Predictions of a model fitted to DFT for known or invented materials (not first-principles results)

Crystal; Method; Remark; Young's modulus [GPa]
amorphous Ba69Ge23Ga8 oxide; ML-r²SCAN+rVV10; a learned potential made the glass; 44.8
amorphous Ti0.76Ta0.24O2.12; ML-r²SCAN+rVV10; a learned potential made the glass; 113
amorphous Si0.45Ta0.3Ba0.25O1.9; ML-r²SCAN+rVV10; a learned potential made the glass; 60
amorphous Zn43In22Ba20Sn15 oxide; ML-r²SCAN+rVV10; a learned potential made the glass; 78
amorphous Co74B20Ge6; ML-r2SCAN; "a learned potential made the glass; the modulus is about 15% above a fully relaxed glass's"; 171
amorphous Zr0.73Si0.1N0.17 (mass density 3.260 g cm⁻³); ML-r²SCAN+rVV10; a learned potential made the glass; 187
amorphous Zr0.82Si0.14Pb0.04O1.96; ML-r²SCAN+rVV10; a learned potential made the glass; 123
amorphous In0.45Sn0.33Zn0.12Hf0.1O1.655; ML-r²SCAN+rVV10; a learned potential made the glass; 117
amorphous Si0.6Ca0.25Zr0.15O1.75; ML-r²SCAN+rVV10; a learned potential made the glass; 74
amorphous Sb0.6N0.13H0.27 (mass density 1.885 g cm⁻³); ML-r²SCAN+rVV10; a learned potential made the glass; 34.7
amorphous Mg0.58B0.29Ge0.13O1.275; ML-r²SCAN+rVV10; a learned potential made the glass; 99
amorphous Ge0.11Si0.04S0.85; ML-r²SCAN+rVV10; a learned potential made the glass; 10.6